Every entry in this file is a machine-learned estimate of what the listed functional would return, not a calculated or measured result. Some random noise has been added.

ML-r2SCAN puts the bulk-to-interface transfer energy (dopant energy at the best interface site minus that in the semiconductor) for an extra Fe atom between lattice sites at the Pb/Si(111) interface (remark: an idealized interface) at -1.16 eV.
As for interstitial Ru and an interstitial Zn atom in adjacent positions in the LaAlO3 lattice, the defect binding energy (pair and separate parts all uncharged, positive means bound) with ML-HSE06 comes out at about 1.15 eV.
The ML-r2SCAN+rVV10 work of separation for TiAl(101) on olivine-type BeAl2O4(101) with 3.5 atoms of Cl per square nanometre between them (remark: this method failed a lab check: a work of adhesion's change between two substrates) is 0.6 J/m2.
For the relaxed separation work of Y(0001) on Ta-ended CuAl2-type Ta2B(001) with 9.7e14 atoms/cm² of H between them (remark: this method has passed no lab check, and failed one on pairs that react), ML-r2SCAN+rVV10 yields about 2.37 J/m2.
ML-r2SCAN+rVV10 impurity-modified work of separation for the Ag(001)/TaSi2(11-21) (C40 structure) interface with N at 2.6 atoms per nm² (remark: this method has passed no lab check, and failed one on pairs that react): 1.73 J/m2.
The ML-r2SCAN+rVV10 data give the work of separation (relaxed separated slabs minus the joined interface, per unit area, with the impurity on its preferred side) for a film of Nb(110) on MgO(001) (rock salt structure) with 2.8 atoms of O per square nanometre at the interface (remark: this method failed a lab check: a work of adhesion's change between two substrates) as about 0.76 J/m2.
